| compound | space group | system | theory | remark | result |
|---|---|---|---|---|---|
| BeP4Si2Zn | I-4 | substitutional Li on the Zn site (LiZn), growth conditions giving the lowest defect formation energy | ML-r2SCAN with HSE06 band edges | further charges may be stable | formation energy with Fermi level in mid gap 0.6 eV |
| Bi12O20Te | I23 | - | ML-r²SCAN | - | hole mass 2.4 m_e |
| PbBiFeHfO6 | R3 | at 300 K | ML-r2SCAN+U | - | isotopically pure lattice thermal conductivity 2.0 W/(m K) |
| GaSb(110)–YSe interface | - | - | ML-r²SCAN | - | interface energy 0.1 J/m² |
| amorphous Zn46Ga32Ca22 oxide | - | - | ML-r2SCAN+rVV10 | a learned potential made the glass | formation energy -2.1 eV/atom |
| I-42d CuAlTe2(110) on P63/m Si3N4(10-10) | - | - | ML-r2SCAN+rVV10 with HSE06 band edges | - | valence offset (film less substrate) 1.6 eV |
| GeHg2O4 | Fddd | substitutional F on the O site (FO) | ML-r2SCAN+rVV10 with HSE06 band edges | further charges may be stable | transition level above valence band (+1/0) 2.3 eV |
| yttrium orthovanadate (YVO4) | P3 | evaluated at temperature T = 300 K | ML-r²SCAN | - | isotopically pure lattice thermal conductivity 2.9 W/(m K) |
| amorphous SiO2/HfO2 stack with an oxide layer whose cations are 50% dysprosium and 50% neodymium | - | - | ML-r²SCAN | a learned potential made the glass; this method failed a lab check; the HfO2 is largely crystalline | threshold shift -0.49 V |
| AlLuS2Se(0001) | R3m | from the bulk band edges | ML-HSE | - | ionization potential 6.8 eV |
| Sb2Te3(0001)/CdAs2(110) interface | - | - | ML-r2SCAN+rVV10 with HSE06 band edges | - | valence offset (film less substrate) -0.1 eV |
| P42/mnm MgF2(100) on R-3m BaTiF6(10-10) | - | - | ML-r2SCAN+rVV10 with HSE06 band edges | - | valence offset (film less substrate) 0.0 eV |
| CoO19Sb3Sr6V3 | Pnnm | - | ML-r2SCAN+U and HSE06 | - | static dielectric constant 25 |
| PdBi2 contact to WSSe monolayer (S side down) | - | - | ML-r2SCAN+rVV10 | - | unrelaxed work of separation 0.3 J/m² |
| Mg3Mn2N4 | Cm | - | ML-r2SCAN, quasi-harmonic to first order | - | mean linear thermal expansion at 300 K by r2SCAN 9 10⁻⁶/K |
| ordered Cd0.5Zn0.5S | P-4m2 | substitutional Br on the S site (BrS) | an ML model of the study of a defect (r2SCAN, against HSE06's band edges, with one trapped carrier's self-interaction removed) | further charges may be stable | defect's formation energy in mid-gap, under the growth that favours it 0.0 eV |